Surrogate-model predictions

Formula & Space group & Case & Functional & Result \\
\hline
zincblende GaAs & F-43m, no. 216 & interstitial Co atom neighboring Ge substituting for Ga & surrogate HSE06 & binding energy of the complex (E_F = E_v + E_g/2, > 0 is attractive) -0.41 eV \\
InGaZnO4 & P2/m, no. 10 & Re substituting for In neighboring Ge substituting for In, ordered alloy structure & ML-HSE06 & binding energy of the complex (Ge_{In}• + Re_{In}× → (Ge_{In}-Re_{In})•, > 0 is attractive) -0.02 eV \\
ordered Hf0.5Zr0.5O2 & Pc, no. 7 & P substituting for O neighboring Ga substituting for Hf, ordered alloy structure & ML-predicted HSE06 & binding energy of the complex (Ga_{Hf}′ + P_{O}• → (Ga_{Hf}-P_{O})×, > 0 is attractive) 1.42 eV \\
beta-Ga2O3 & C2/m & Ba on Ga's site next to In on Ga's site & ML-predicted HSE06 & binding energy of the complex (Ba_{Ga}• + In_{Ga}× → (Ba_{Ga}-In_{Ga})•, > 0 is attractive) 0.08 eV \\
rutile GeO2 & - & interstitial vanadium atom neighboring Hf substituting for Ge & ML-estimated HSE06 & binding energy of the complex (neutral defects, > 0 is attractive) 0.33 eV \\
diamond-cubic Ge & - & interstitial O atom neighboring substitutional Bi & surrogate HSE06 & binding energy of the complex (neutral defects, > 0 is attractive) 0.01 eV \\
diamond (C) & - & interstitial Cu atom neighboring substitutional Zn & ML-estimated HSE06 & binding energy of the complex (Zn_{C}′′ + Cu_{i}• → (Zn_{C}-Cu_{i})′, > 0 is attractive) 3.63 eV \\
Si2N2O & Cmc21 & Nb on Si's site next to a vacancy of O & ML-predicted HSE06 & binding energy of the complex (p-type limit, E_F = E_v, > 0 is attractive) -0.6 eV \\
monoclinic HfO2 & - & O self-interstitial neighboring Ag substituting for Hf & estimated HSE06 & binding energy of the complex (Ag_{Hf}′′′ + O_{i}× → (Ag_{Hf}-O_{i})′′′, > 0 is attractive) 0.62 eV \\
bixbyite In2O3 & - & interstitial vanadium atom neighboring an interstitial Cl atom & ML-predicted HSE06 & binding energy of the complex (Cl_{i}• + vanadium_{i}• → (Cl_{i}-vanadium_{i})••, > 0 is attractive) 0.1 eV \\
alpha-quartz SiO2 & P3_221, no. 154 & interstitial K atom neighboring Ag substituting for Si & ML-estimated HSE06 & binding energy of the complex (neutral defects, > 0 is attractive) 7.9 eV \\
cubic GaSb & - & interstitial N atom neighboring N substituting for Sb & estimated HSE06 & binding energy of the complex (N_{Sb}× + N_{i}′ → (N_{Sb}-N_{i})′, > 0 is attractive) 1 eV \\